Estimates for ideal, clean interfaces

With ML-predicted r2SCAN+rVV10, we obtain for P4/nmm HfSiS(001) on Fd-3m YNi2(111) an interfacial work of separation of 2 J/m^2.